Estimates from a network trained on simulations for known or invented materials:

When tetragonal InRh$_4$Pu$_5$ [P4/mmm, tetragonal] is calculated with ML-r²SCAN, the Im ε$_{inter}$ at ħω = 2 eV is 21.0.